Machine-learning estimates, not calculations

## NiAl(110) on SiO2(101) (α-cristobalite structure)
estimated r2SCAN+rVV10 results
remark: this method failed a lab check: a work of adhesion's change between two substrates
work of separation: 0.2 J/m²

## BeO(10-10) on NaH(100)
estimated r2SCAN+rVV10 results
work of separation: 0.4 J/m²

## CsGeI3(11-20) on InGaAs2(001) [zincblende (100)]
estimated r2SCAN+rVV10 results
work of separation: 0.3 J/m²

## Ni3Si(110) on TiRu(110)
estimated r2SCAN+rVV10 results
work of separation: 5 J/m²

## AlPO4(10−12) (berlinite type)–Y(0001) interface
estimated r2SCAN+rVV10 results
remark: this method failed a lab check: a work of adhesion's change between two substrates
work of separation: 1.9 J/m²

## P63/mcm Zr5Si3(0001) on Amm2 La4O4Se3(100)
estimated r2SCAN+rVV10 results
remark: this method failed a lab check: work of separation
work of separation: 1.6 J/m²

## PdTe(10-10) on Co2MnGa(110)
estimated r2SCAN+rVV10 results
work of separation: 2.2 J/m²

## Pnma Ru4Si3(001) on Pnma FeB(210)
estimated r2SCAN+rVV10 results
work of separation: 3.7 J/m²

## TaB(111) on CoGa3(100)
estimated r2SCAN+rVV10 results
work of separation: 3.3 J/m²

## YSi(001) on HfS2(0001)
estimated r2SCAN+rVV10 results
remark: this method failed a lab check: work of separation
work of separation: 0.9 J/m²

## ZrAl3(001) on RbLuSe2(10-11)
estimated r2SCAN+rVV10 results
remark: this method failed a lab check: work of separation
work of separation: 0.4 J/m²

## Pd4Se(100) on CaCN2(01-12)
estimated r2SCAN+rVV10 results
remark: this method failed a lab check: work of separation
work of separation: 1.1 J/m²

## Ti3O(10-10) on InTe(100)
estimated r2SCAN+rVV10 results
work of separation: 2.1 J/m²

## Ama2 Sr2GeSe4(100) on F-43m AlP(110)
estimated r2SCAN+rVV10 results
work of separation: 0.6 J/m²

## bcc W(111) on TlInS2(0001)
estimated r2SCAN+rVV10 results
remark: this method failed a lab check: work of separation
work of separation: 0.9 J/m²

## Pm-3m SrTl(110) on P-3m1 Ba3MgNb2O9(11-20)
estimated r2SCAN+rVV10 results
remark: this method failed a lab check: work of separation
work of separation: 1.3 J/m²

## NiMnSb(111) on SrPd5(10-10)
estimated r2SCAN+rVV10 results
work of separation: 3.9 J/m²

## Mo3Ga(111) on SrY2O4(100)
estimated r2SCAN+rVV10 results
remark: this method failed a lab check: work of separation
work of separation: 1.7 J/m²

## ZrC(100) on Ni3Si(111)
estimated r2SCAN+rVV10 results
work of separation: 2.9 J/m²

## NbRu(101) on BaMoO3(100)
estimated r2SCAN+rVV10 results
work of separation: 3.1 J/m²

## Sc5Si3(10-10) on RbLaO2(10-14)
estimated r2SCAN+rVV10 results
remark: this method failed a lab check: work of separation
work of separation: 1.2 J/m²

## ZrSi2(010) on GaSb(110)
estimated r2SCAN+rVV10 results
remark: this method failed a lab check: work of separation
work of separation: 1.9 J/m²

## BaF2(110) on ZnSnAs2(110)
estimated r2SCAN+rVV10 results
work of separation: 0.6 J/m²

## HoRh(100) on CaSb2O6(11-20)
estimated r2SCAN+rVV10 results
remark: this method failed a lab check: work of separation
work of separation: 4.1 J/m²

## Mo-terminated Mo2B(001) (CuAl2 type)–V(110) interface
estimated r2SCAN+rVV10 results
remark: this method has passed no lab check, and failed one on pairs that react
work of separation: 5.6 J/m²

## AlB2-type YSi2(10-11) on Sr3BiN(110)
estimated r2SCAN+rVV10 results
remark: this method failed a lab check: work of separation
work of separation: 0.7 J/m²

## Ag3Sn(001) on PdGe(011)
estimated r2SCAN+rVV10 results
work of separation: 1.6 J/m²

## ZrSi2(010) on TaN(10-11) [P-62m]
estimated r2SCAN+rVV10 results
work of separation: 3.5 J/m²

## Cd(0001) on tetragonal MoO2(100)
estimated r2SCAN+rVV10 results
work of separation: 0.7 J/m²

## Ru(10-11) on KErTe2(10-14)
estimated r2SCAN+rVV10 results
remark: this method failed a lab check: work of separation
work of separation: 1.8 J/m²

## NiSb2(101) on Au(100)
estimated r2SCAN+rVV10 results
work of separation: 1.8 J/m²

## V8N(100) on NbPd3(001)
estimated r2SCAN+rVV10 results
work of separation: 5.2 J/m²